film of Pmmn Ag3Sn(001) on Fd-3m Si(111), lattice match 2; ML-r2SCAN+rVV10 (remark: this method failed a lab check); ideal work of separation (W_sep): 2.0 J/m²
film of Ima2 Ba2In2O5(100) on F-43m NbRuSb(110); ML-r2SCAN+rVV10 (remark: this method failed a lab check); ideal work of separation (W_sep): 2.8 J/m²
film of Pm-3m KTaO3(110) on C2/c BiVO4(11-1); ML-r2SCAN+rVV10 (remark: this method failed a lab check); ideal work of separation (W_sep): 0.9 J/m²
film of Fm-3m Ir(111) on Ia-3 Gd2O3(110); ML-r2SCAN+rVV10 (remark: this method failed a lab check); ideal work of separation (W_sep): 1.5 J/m²
R-3m MoB2(01-12) on Ibam V6Si5(110); ML-r2SCAN+rVV10 (remark: this method failed a lab check); ideal work of separation (W_sep): 4.2 J/m²
film of P-62m NaO(0001) on P2_13 RuSi(100); ML-r2SCAN+rVV10 (remark: this method failed a lab check); ideal work of separation (W_sep): 2.8 J/m²
film of Fm-3m CsH(100) on P4_2/nmc HfO2(101); ML-r2SCAN+rVV10 (remark: this method failed a lab check); ideal work of separation (W_sep): 0.5 J/m²
film of Ibam Ba2ZnSb2(010) on Fd-3m Ti2C(100); ML-r2SCAN+rVV10 (remark: this method failed a lab check); ideal work of separation (W_sep): 1.2 J/m²
film of P4/nmm BaHI(001) on F-43m BAs(100); ML-r2SCAN+rVV10 (remark: this method failed a lab check); ideal work of separation (W_sep): 0.3 J/m²
film of R-3 ZnTiO3(0001) on Pmc2_1 InGaN2(110) [wurtzite (10-10)]; ML-r2SCAN+rVV10 (remark: this method failed a lab check); ideal work of separation (W_sep): 1.7 J/m²
film of P6/mmm LaZn5(0001) on Cmcm AgCuS(010); ML-r2SCAN+rVV10 (remark: this method failed a lab check); ideal work of separation (W_sep): 1.8 J/m²
film of P-3m1 MgAl2C2(0001) on I4/mcm Ta2Ni(211); ML-r2SCAN+rVV10 (remark: this method failed a lab check); ideal work of separation (W_sep): 3.1 J/m²
film of Fd-3m YIr2(110) on Fddd TiSi2(111); ML-r2SCAN+rVV10 (remark: this method failed a lab check); ideal work of separation (W_sep): 4.2 J/m²
film of I4/mmm Cs2HgO2(001) on Pnma YCuS2(001), lattice match 2; ML-r2SCAN+rVV10 (remark: this method failed a lab check); ideal work of separation (W_sep): 0.2 J/m²
R-3m Al4C3(0001) on P3121 BaZnO2(0001); ML-r2SCAN+rVV10 (remark: this method failed a lab check); ideal work of separation (W_sep): 1.6 J/m²
film of Fm-3m LiF(100) on F-43m InP(100); ML-r2SCAN+rVV10 (remark: this method failed a lab check); ideal work of separation (W_sep): 0.3 J/m²
film of Fm-3m Co2MnSi(110) on P6_3/mmc TiSe(10-10), lattice match 2; ML-r2SCAN+rVV10 (remark: this method failed a lab check); ideal work of separation (W_sep): 2.1 J/m²
film of Cmcm TiSi2(001) on R-3m Ca2AsI(10-14), lattice match 2; ML-r2SCAN+rVV10 (remark: this method failed a lab check); ideal work of separation (W_sep): 0.9 J/m²
film of Fm-3m CdO(100) on Im-3 IrAs3(110); ML-r2SCAN+rVV10 (remark: this method failed a lab check); ideal work of separation (W_sep): 1.2 J/m²
film of P4/mmm TaRu(101) on P4/mmm TiAlN2(001) [rock salt (100)]; ML-r2SCAN+rVV10 (remark: this method failed a lab check); ideal work of separation (W_sep): 3.5 J/m²
film of P6_3/mmc NbSe2(0001) on P4_2/mnm SnO2(100); ML-r2SCAN+rVV10 (remark: this method failed a lab check); ideal work of separation (W_sep): 0.3 J/m²
R-3 CaSnO3(0001) on P63/mmc BN(0001); ML-r2SCAN+rVV10 (remark: this method failed a lab check); ideal work of separation (W_sep): 0.4 J/m²
film of P6_3/mmc V2AlC(0001) on Cmcm TlI(010); ML-r2SCAN+rVV10 (remark: this method failed a lab check); ideal work of separation (W_sep): 1.5 J/m²
film of Fd-3m Ge(100) on Pm-3m SrTiO3(100); ML-r2SCAN+rVV10 (remark: this method failed a lab check); ideal work of separation (W_sep): 1.2 J/m²